# Output of a DFT surrogate (not simulated directly)

Task: estimate the ML-DFT (r2SCAN) result for rhombohedral Na4H3Cl (R-3m).
Answer: formation energy -0.71 eV/atom

Q: What does ML-r2SCAN+rVV10 give for SrMg2Sb2 (0001) (P-3m1)/PtTe2 (0001) (P-3m1) (remark: this method failed a lab check)?
A: The work of separation is 0.55 J/m².

Task: estimate the ML-hybrid DFT (HSE06) result for cubic Ho3Au3Sb4(211) (I-43d) (from the bulk band edges) (remark: 4f levels left out).
Answer: ionization energy 4.99 eV

Task: estimate the ML-r2SCAN+rVV10 with HSE06 band edges result for CrO2 (110) (P42/mnm)/AlN (11-20) (P63mc) (remark: this method failed a lab check).
Answer: electron barrier 4.23 eV

Q: What does ML-HSE06 on a learned potential's paths give for lanthanum vacancy hopping in tetragonal La2Te3 (I-42m) (ion charge: 3, path: the easiest)?
A: The migration barrier is 1.38 eV.

Task: estimate the ML-r2SCAN+rVV10 with HSE06 band edges result for 1L-MoS2 contacted by Bi (01-12) (remark: this method failed a lab check).
Answer: electron barrier 0.35 eV

Task: estimate the ML-DFT (r2SCAN) result for triclinic BiMoO4 (P-1).
Answer: electronic permittivity by r2SCAN 7.29

Task: estimate the ML-DFT (r2SCAN) result for orthorhombic CaPt2AuO6 (Cmmm).
Answer: shear modulus 58 GPa

Q: What does ML-r2SCAN+rVV10 with HSE06 band edges give for P-43m Cu3TaSe4(110) on Fm-3m CaF2(111)?
A: The valence offset (film less substrate) is 4.95 eV.

Task: estimate the ML-DFT (r2SCAN) result for F and O on each other's sites in LaGa3H8O8F4 (P21/m) (charge: 0).
Answer: energy to exchange two nearby atoms 1.17 eV

Task: estimate the ML-r2SCAN with HSE06's shift result for glassy Ge–Sb–Se–S (11 at.% Ge, 28 at.% Sb, 48 at.% Se and 13 at.% S) (remark: a learned potential made the glass; this method failed a lab check).
Answer: estimated Tauc gap 1.45 eV

Q: What does ML-DFT (r2SCAN) give for monoclinic SrTl2Zn2Ag2F14 (P2/m)?
A: The mean electron effective mass is 0.62 m_e.

Task: estimate the ML-DFT (r2SCAN) result for amorphous Co83B8P9 (remark: a learned potential made the glass).
Answer: formation energy 0.00 eV/atom

Q: What does ML-DFT (r2SCAN) give for tetragonal V2MoIn(101) (P4/mmm)?
A: The surface energy is 2.18 J/m2.

Task: estimate the ML-r2SCAN+rVV10 with HSE06 band edges result for SrBi2O4 (100) (C2/m)/WSe2 (0001) (P63/mmc), coincidence cell 2.
Answer: valence offset (film less substrate) -0.46 eV

Q: What does ML-DFT (r2SCAN) give for a-SiO2/(Tb,P)O_x/a-HfO2 (Tb:P = 75:25 in the interlayer) (remark: a learned potential made the glass; this method failed a lab check; the HfO2 is largely crystalline)?
A: The threshold shift is -0.359 V.

Q: What does ML-r2SCAN+rVV10 with HSE06 band edges give for H vacancy in PdC3N2H6S (P-1) (remark: further charges may be stable)?
A: The transition level above valence band (+1/0) is 1.21 eV.

Task: estimate the ML-DFT (r2SCAN) result for hexagonal ScAlAg2S2O2 (P63/mcm).
Answer: bulk modulus 111 GPa

Q: What does ML-hybrid DFT (HSE06) give for monoclinic C5H6N4O4 (P21/c)?
A: The estimated band gap is 3.84 eV.

Q: What does ML-r2SCAN+rVV10 give for Pnma PtSi(100) on P-62m Pd2Sn(11-21) (remark: this method failed a lab check)?
A: The work of separation is 2.73 J/m².

Q: What does ML-r2SCAN+U give for cubic ErZnRu2(311) (Fm-3m)?
A: The surface energy is 1.38 J/m2.

Q: What does ML-DFT (r2SCAN) give for the Si (001)–YAg interface, with Ga segregated at the interface?
A: The interface energy is -0.41 J/m².

Task: estimate the ML-DFT (r2SCAN) result for a single nickel impurity atom in beta-Co.
Answer: heat of solution from its element 0.11 eV

Task: estimate the ML-DFT (r2SCAN) result for orthorhombic La2RhPt (Amm2).
Answer: estimated band gap 0.00 eV